## junction between KTaO3 and CaxPb1−xZrO3 (x = 0.5), pseudomorphic on PbSnO3(001)
an ML model of a dielectric-dependent hybrid + spin-orbit coupling results
remark: this method failed a lab check
VBM of KTaO3 relative to Ca0.5Pb0.5ZrO3: -0.93 eV

## NaTaO3/Ba0.5Pb0.5TiO3 on SrTiO3(001)
an ML model of a dielectric-dependent hybrid + spin-orbit coupling results
remark: this method failed a lab check
VBM of NaTaO3 relative to Ba0.5Pb0.5TiO3: -1.36 eV

## junction between YxBi1−xGaO3 (x = 0.5) and LaScO3, pseudomorphic on K0.5Ag0.5Ta0.75Sb0.25O3(001)
an ML model of a dielectric-dependent hybrid + spin-orbit coupling results
remark: this method failed a lab check
VBM of Y0.5Bi0.5GaO3 relative to LaScO3: 0.83 eV

## junction between β-Al1.25In0.5Ga0.25O3 and β-(InxGa1−x)2O3 (x = 0.125), pseudomorphic on β-AlGaO3(001)
an ML model of a dielectric-dependent hybrid + spin-orbit coupling results
remark: this method failed a lab check
VBM of β-Al1.25In0.5Ga0.25O3 relative to β-In0.25Ga1.75O3: -0.09 eV

## junction between BiYO3 and NaTaO3, pseudomorphic on SrTiO3(001)
an ML model of a dielectric-dependent hybrid + spin-orbit coupling results
remark: this method failed a lab check
VBM of BiYO3 relative to NaTaO3: 1.36 eV

## junction between PbZrO3 and KTaO3, pseudomorphic on KNbO3(001)
an ML model of a dielectric-dependent hybrid + spin-orbit coupling results
remark: this method failed a lab check
VBM of PbZrO3 relative to KTaO3: 0.95 eV

## YInO3/CaHfO3 on PbZr0.5Hf0.5O3(001)
an ML model of a dielectric-dependent hybrid + spin-orbit coupling results
remark: this method failed a lab check
VBM of YInO3 relative to CaHfO3: 0.56 eV

## junction between KTaO3 and AgNbO3, pseudomorphic on La0.5Bi0.5LuO3(001)
an ML model of a dielectric-dependent hybrid + spin-orbit coupling results
remark: this method failed a lab check
VBM of KTaO3 relative to AgNbO3: -0.60 eV